Machine-learning estimates for real and hypothetical materials (not first-principles results):

According to ML-r²SCAN+rVV10, Ga2SbAs3 in Cmc21, orthorhombic has a first-order pressure coefficient of the electronic gap of 8 meV/GPa.